Estimated by a model fitted to DFT

According to estimated r²SCAN, As migration by the interstitial mechanism in SiC (space group F-43m) (3C, charge -1) has a migration barrier of 1.83 eV.